Estimates for ideal, clean interfaces

Compound & Method & Remark & Result \\
\hline
C2/c Cu6Sn5(100) on Pnma TiSi(110) & ML-estimated r2SCAN+rVV10 & - & separation work 2.3 J/m2 \\
I4/mcm W2B(001) on Fm-3m Ir(110) & ML-estimated r2SCAN+rVV10 & - & separation work 6.5 J/m2 \\
cubic Ca3SnO (100) grown on tetragonal AcOBr (001) & ML-estimated r2SCAN+rVV10 & - & separation work 0.2 J/m2 \\
hexagonal YB2 (10-10) grown on hexagonal Hf2S (10-10) & ML-estimated r2SCAN+rVV10 & - & separation work 4 J/m2 \\
Pm-3m NdZn(110) on F-43m CdTe(110) & ML-estimated r2SCAN+rVV10 & this method failed a lab check: work of separation & separation work 1.4 J/m2 \\
I4/mmm ZrAl3(001) on Pm-3m TmIn3(100) & ML-estimated r2SCAN+rVV10 & - & separation work 2.2 J/m2 \\
tetragonal CoGa3 (100) grown on rock-salt InTe (100) & ML-estimated r2SCAN+rVV10 & - & separation work 1.2 J/m2 \\
hexagonal WC (11-20) grown on hexagonal Nb5N6 (10-12) & ML-estimated r2SCAN+rVV10 & - & separation work 3.3 J/m2 \\
hexagonal BaAg5 (0001) grown on hexagonal WN (10-10) & ML-estimated r2SCAN+rVV10 & - & separation work 1.5 J/m2 \\
orthorhombic Ir2Si (010) grown on cubic LaPt2 (100) & ML-estimated r2SCAN+rVV10 & - & separation work 3.3 J/m2 \\
cubic LaCd (110) grown on orthorhombic SiS2 (100) & ML-estimated r2SCAN+rVV10 & this method failed a lab check: work of separation & separation work 0.4 J/m2 \\
orthorhombic V2C (110) grown on cubic SrZrO3 (110) & ML-estimated r2SCAN+rVV10 & this method failed a lab check: work of separation & separation work 2.4 J/m2 \\
hexagonal Ta2AlC (0001) grown on chalcopyrite CuAlTe2 (103) & ML-estimated r2SCAN+rVV10 & this method failed a lab check: work of separation & separation work 2.7 J/m2 \\
Fm-3m GdSb(100) on Pm-3m RuAl(100) & ML-estimated r2SCAN+rVV10 & - & separation work 3.2 J/m2 \\
orthorhombic AuSn4 (001) grown on L12 Ni3Si (100) & ML-estimated r2SCAN+rVV10 & - & separation work 2.9 J/m2 \\
trigonal HfTe2 (0001) grown on rhombohedral YOF (0001) & ML-estimated r2SCAN+rVV10 & this method failed a lab check: work of separation & separation work 0.4 J/m2 \\
rutile-type OsO2 (110)–Ag (111) interface & ML-estimated r2SCAN+rVV10 & this method has passed no lab check, and failed one on pairs that react & ideal work of separation (W_sep) 1.4 J/m2 \\
cubic Cu3Au (110) grown on tetragonal Hf3Te2 (001) & ML-estimated r2SCAN+rVV10 & - & separation work 1 J/m2 \\
perovskite NdScO3 (100) grown on hexagonal LiO (10-12) & ML-estimated r2SCAN+rVV10 & - & separation work 1.7 J/m2 \\
rock-salt GdSb (100) grown on orthorhombic IrSi (011) & ML-estimated r2SCAN+rVV10 & - & separation work 2.1 J/m2 \\
hexagonal YB2 (11-20) grown on orthorhombic NaAlF4 (010) & ML-estimated r2SCAN+rVV10 & this method failed a lab check: work of separation & separation work 0.6 J/m2 \\
P-3m1 SnSe2(0001) on P-6m2 InSe(0001) & ML-estimated r2SCAN+rVV10 & - & separation work 0.3 J/m2 \\
P42/mnm MgF2(101) on Pnma BeAl2O4(100) & ML-estimated r2SCAN+rVV10 & - & separation work 1.6 J/m2 \\
cubic Laves phase HfMo2 (111) grown on fluorite-type PtIn2 (110) & ML-estimated r2SCAN+rVV10 & - & separation work 3.2 J/m2 \\
hexagonal YB2 (11-20) grown on cubic Cu3TaS4 (110) & ML-estimated r2SCAN+rVV10 & this method failed a lab check: work of separation & separation work 2 J/m2 \\
monoclinic LaNbO4 (110) grown on zircon-type NbBO4 (110) & ML-estimated r2SCAN+rVV10 & - & separation work 0.7 J/m2 \\
cubic FeNi3 (110) grown on fcc Pt (100) & ML-estimated r2SCAN+rVV10 & - & separation work 4.7 J/m2 \\
Fm-3m NbN(100) on P-3m1 Sc2C(0001) & ML-estimated r2SCAN+rVV10 & - & separation work 2.5 J/m2 \\
hexagonal V2AlC (10-10) grown on cubic MgAu (110) & ML-estimated r2SCAN+rVV10 & - & separation work 1.7 J/m2 \\
orthorhombic CaSO4 (010) grown on rhombohedral RbHoO2 (0001) & ML-estimated r2SCAN+rVV10 & - & separation work 0.2 J/m2 \\
rutile RuO2 (110) grown on cubic RuAl (100) & ML-estimated r2SCAN+rVV10 & - & separation work 3.3 J/m2 \\
NaCl-type NdS (100) grown on monoclinic BiSe2 (100) & ML-estimated r2SCAN+rVV10 & this method failed a lab check: work of separation & separation work 1.2 J/m2 \\